Every entry in this file is a machine-learned estimate of what the listed functional would return, not a calculated or measured result. Some random noise has been added.

Estimated HSE06 puts the pair binding strength (energy by which the neutral pair lies below its separate neutral constituents) for the Au interstitial next to an extra Ti atom between lattice sites in silicon at about 0.9 eV.
Method: estimated HSE06; property: binding energy (drop in energy from two distant neutral defects to one neutral pair); structure: a defect pair in diamond with Sb on the C sublattice next to Ni at an interstitial site; value: 1.5 eV.
The binding energy (separated minus paired, all defects neutral) for the 1NN complex of the Au interstitial with Ba on the Hf sublattice in HfO2 (P21/c), according to estimated HSE06, is 2.0 eV.
The estimated HSE06 binding energy (neutral pair relative to its separate neutral parts, positive if bound) for Ta on the Ga sublattice in the first coordination shell of Be substituting for Ga in GaSb is 0.5 eV.
For a system consisting of a film of TiN(001) on HfO2(111) (baddeleyite structure) with a sheet density of 4.1e14 F atoms per cm² at the interface (remark: not checked against measurements), the estimated r2SCAN relaxed work of separation (impurity left on the energetically preferred surface) is about 0.95 J/m2.
Estimated vacancy-dopant cluster binding energy (amount by which the neutral cluster lies below all its isolated neutral parts) for the NSb3V cluster in Si (Fd-3m) (estimated HSE06): 6.5 eV.
The short answer is that the estimated r2SCAN interfacial segregation energy (energy at the preferred interface site, taking the semiconductor interior as zero) for In occupying one Ge site at the junction of Ni3Sn4 and Ge(110) (remark: an idealized interface) is about -1.4 eV.
We report the estimated HSE06 binding energy for rutile GeO2 with a single F atom replacing O sitting right next to Bi on the O sublattice (remark: all defects neutral) as 1.36 eV.
